Provenance: each value below was estimated by a machine-learned model emulating the named method, and none was calculated or measured. Some random noise has been added.

With exchange and correlation described by estimated r2SCAN, the work of separation after relaxation for the interface between Cr(110) and Ta2C(01-11) (anti-CdI2 structure) containing Cl impurities at 1.0e15 cm⁻² (remark: not checked against measurements) is about 0.9 J/m².
Estimated r2SCAN+rVV10 puts the relaxed separation work for the Os(0001)/RuSi(110) (caesium chloride structure) boundary decorated with O at 4.8 atoms per nm² (remark: this method has passed no lab check, and failed one on pairs that react) at 2.5 J/m2.
For the work of separation after relaxation for W(110) on rock salt-type TiN(110) with F at 1/4 monolayer coverage where the two meet (remark: not checked against measurements), the estimated r2SCAN value is 1.04 J/m².
System: ruthenium diboride-type OsB2(110) covered first with O at 6.0 atoms per nm² and then with Ir(111) (remark: not checked against measurements); functional: estimated r2SCAN; interfacial work of separation: 1.3 J/m².
This section concerns Ni(001) bonded to baddeleyite-type HfO2(001) with O at a coverage of 0.44 ML in between (remark: not checked against measurements), whose relaxed film-substrate work of separation in estimated r2SCAN is 0.87 J/m².
Entry for the Cd(0001)/tetragonal zirconia-type ZrO2(101) boundary decorated with 1.2e15 Cl atoms per square centimetre (remark: not checked against measurements): estimated r2SCAN interfacial work of separation (both surfaces relaxed, impurity retained by the one that binds it more strongly) = 0.2 J/m².
System: YF3(010) (β-YF3 structure) coated with Nb(110), with 4.8e14 N atoms per square centimetre at the boundary (remark: not checked against measurements); functional: estimated r2SCAN; relaxed separation work (lower of the values for leaving the impurity on the film or on the substrate): about 0.5 J/m2.
The relaxed separation energy per unit area obtained with estimated r2SCAN for the NiAl(110)/WSi-ended W5Si3(110) (W5Si3 structure) stack with S at an areal density of 13.4 nm^-2 between the layers (remark: not checked against measurements) is about 1.6 J/m².
With estimated r2SCAN+rVV10, the relaxed separation work (lower of the values for leaving the impurity on the film or on the substrate) for Ag(001) bonded to MgF2(110) (rutile structure) with an amount of O equivalent to 0.50 ML in between (remark: this method failed a lab check: a work of adhesion's change between two substrates) is about 1.0 J/m².
Going by estimated r2SCAN, the interfacial work of separation for an interface holding 13.7 atoms/nm² of O between Pt(001) and baddeleyite-type HfO2(-111) (remark: not checked against measurements) should be 0.03 J/m².
For reference, the estimated r2SCAN+rVV10 work of separation (relaxed separated slabs minus the joined interface, per unit area, with the impurity on its preferred side) for the Y(0001)/β-YF3-type YF3(010) junction incorporating F at a dose of 3.6e14 cm^-2 (remark: this method failed a lab check: a work of adhesion's change between two substrates) is 0.8 J/m2.
